Estimated by a model fitted to DFT

Crystal, Symmetry, System, Theory, Remark, Result
monoclinic hafnia, -, complex formed by a substitutional K impurity at the Hf site and a substitutional Zr impurity at the Hf site, ML-estimated HSE06, shallow levels aren't counted, acceptor ionization energy (-1/0) 1.04 eV
SiC, F-43m, "Ru migration by the vacancy mechanism, 3C, on Si's site, paired with a vacancy of Si, charge -2", estimated r2SCAN, -, migration barrier 3.99 eV